# Properties predicted by machine learning for possibly hypothetical materials

SrLa2HfZn8Pt9 (space group P4/mmm) was studied in ML-r2SCAN, where its average linear thermal expansion coefficient at 300 K equals 12.1 ×10⁻⁶ K⁻¹.
Within ML-r2SCAN, GaHf2Np3Si4 (space group Pmm2) is found to have a ΔE_f of -0.61 eV per atom.